Machine-learning estimates, not calculations

## R-3m B6O(10-11) on P63/mmc Na3Sb(0001)
ML-r2SCAN+rVV10 results
separation work: 1.75 J m⁻²

## Co2MnGa (110) [Fm-3m]/La2TiO5 (001) [Pnma]
ML-r2SCAN+rVV10 results
remark: this method failed a lab check: work of separation
separation work: 1.87 J m⁻²

## gold (001)–corundum-type alumina (0001) interface
ML-r2SCAN+rVV10 results
remark: this method failed a lab check: a work of adhesion's change between two substrates
ideal work of separation (W_sep): 0.98 J m⁻²

## silicon (100) [Fd-3m]/lead metaantimonate (10-12) [P-31m]
ML-r2SCAN+rVV10 results
separation work: 2.54 J m⁻²

## tungsten diboride (10-12) [P63/mmc]/PdHg (101) [P4/mmm]
ML-r2SCAN+rVV10 results
separation work: 2.63 J m⁻²

## P63/mmc Hf(0001) on I41md NbAs(001)
ML-r2SCAN+rVV10 results
separation work: 4.48 J m⁻²

## Fm-3m Co2FeAl(111) on I222 Ag2BaSnS4(100)
ML-r2SCAN+rVV10 results
remark: this method failed a lab check: work of separation
separation work: 2.37 J m⁻²

## F-43m CdTe(110) on P4mm PbTiO3(100)
ML-r2SCAN+rVV10 results
separation work: 0.45 J m⁻²